Estimates, from a fitted model

# ML-estimated shear modulus [gigapascals]; ML-estimated melting point [K]; ML-estimated formation enthalpy [eV/atom]; ML-estimated bulk modulus B [GPa]; ML-estimated volume per atom [Å³/atom]
CaCu2, 24 980 -0.13 64 18.38
Ba0.03Rb0.97, 0.80 320 -0.01 2.5 89.7
Co0.1Ru0.9O2, 90 1600 -1.11 270 10.34
ScAs2, 55 1400 -0.89 80 18.96
Im-3m MoHV, 90 1700 -0.14 220 10.34
Re4O3, 120 2000 -0.78 300 12.07
RbCl0.8F0.2, 8 950 -2.33 18 33.1
AlFe2C, 100 1700 -0.17 180 10.54
Yb3Ge2, 31 1600 -0.83 59 24.6
Mg0.99Mn0.01O2H2, 37 1000 -1.92 41 8.19
Ba2CS, 15 1500 -1.24 32 29.9
In1.95Bi0.05O3, 62 2000 -1.88 180 12.88
Sr7Ge2H6O14, 32 1400 -2.39 66 13.14
Au0.96Ir0.04, 30 1300 0.07 180 16.87
NbBV, 170 2500 -0.62 240 12.07
Co(PSe2)2, 16 790 -0.23 28 22.4
RbLi2BO3, 21 1100 -2.40 46 12.50
Li4ZrCl8, 13 720 -2.11 21 20.9
Fe2O, 44 1500 -0.80 130 11.04
Ba0.92Ni4Sb2.7Sn9.3, 40 1000 -0.32 80 22.6
Ga6P, 36 540 -0.13 59 20.3
Fm-3m AlN0.92O0.08, 160 2300 -1.71 230 9.38
Sr3Bi2Si3O12, 44 1600 -2.79 80 14.33
PrSbNi, 37 1600 -0.94 80 22.5